## intermetallic ZrMn₅Al₇ (space group Imm2)
ML-r²SCAN results
estimated band gap E_g: 0.00 eV

## Cd solute in Au at 600 K
ML-r²SCAN results
grain boundary segregation free energy: -0.23 eV

## aluminum phosphate (0001) (P3₁21) on hafnium oxide (010) (Pbca)
ML-r2SCAN+rVV10 results
remark: this method failed a lab check
work of separation: 2.43 J/m²

## Mg₂HfRh₅B₂ (magnesium hafnium rhodium boride) (space group P4/mbm)
ML-r²SCAN results
room-temperature resistivity: 15.5 μΩ·cm

## non-crystalline Zr₀.₅₁La₀.₂₅Ta₀.₂₄O₁.₉₉₅
ML-r2SCAN+rVV10 results
remark: a learned potential made the glass
mass density ρ_m: 6.41 g/cm³

## amorphous SiO₂/HfO₂ with a mixed-oxide dipole layer (75% Sr, 25% In)
ML-r²SCAN results
remark: a learned potential made the glass; this method failed a lab check; the HfO2 is largely crystalline
shift in threshold voltage: -0.985 V

## RbMnIBr₂ (space group Pmm2)
ML-r2SCAN+U+rVV10 results
effective hole mass: 2.15 m₀

## intermetallic Mo₂Sc (space group P6₃/mmc), neutral Mo vacancy defect, Mo-rich
ML-r²SCAN results
E_form: 2.56 eV

## a-B₁₅Fe₈₀Mo₅
ML-r²SCAN results
remark: a learned potential made the glass; the modulus is about 15% above a fully relaxed glass's
elastic modulus: 164 GPa

## LiZn₂CoMn₂O₈ (space group C222₁)
ML-r2SCAN+U, with HSE06's ε∞ results
ε(0): 11.7

## Sm₂PtB₃ (samarium platinum boride) (space group P6/mmm), (202̄1) surface plane
ML-r²SCAN results
work function φ: 3.10 eV

## rhenium/beryllium telluride (001) contact
ML-r²SCAN results
interfacial energy: 1.97 J/m²